Surrogate-model predictions

We ran estimated hybrid DFT (HSE06) on the Cu-F pair (Cuᵢ–F_{O}) in m-zirconia and found that its binding energy Eb (positive = bound) for EF = Ev + Eg/2 is -0.07 eV. When the Ta-O pair (TaW–OSe) in 2H-tungsten diselenide is calculated with ML-hybrid DFT (HSE06), the binding energy Eb (positive = bound) for neutral pair from neutral constituents is 0.34 eV. When the Sc-Hf pair (ScGe–HfGe) in rutile germanium dioxide (space group P4₂/mnm) is calculated with estimated hybrid DFT (HSE06), the binding energy Eb (positive = bound) for Hf_{Ge}⁰ + Sc_{Ge}¹⁺ ⇌ (Hf_{Ge}–Sc_{Ge})¹⁺ is 0.3 eV. When the Ni-Cu pair (Niᵢ–Cuᵢ) in ferroelectric orthorhombic hafnium oxide is calculated with ML-estimated hybrid DFT (HSE06), the binding energy Eb (positive = bound) for Cuᵢ¹⁻ + Niᵢ²⁻ ⇌ (Cuᵢ–Niᵢ)³⁻ is 0.63 eV.